# A fitted model's guesses for real and hypothetical materials (not first-principles results)

We ran ML-r²SCAN+rVV10 with HSE06 band edges on CaWO₄(001) (I4₁/a)/GaBO₃(101̄4) (R3̄c) and found that its valence band offset ΔEv (positive if lower in the substrate) is -0.06 eV.